Estimates for ideal, clean interfaces

Task: estimate the ML-predicted r2SCAN+rVV10 result for A15 Cr3Si(111)/rhombohedral Ti8C5(0001).
Answer: work of separation 5.9 J/m²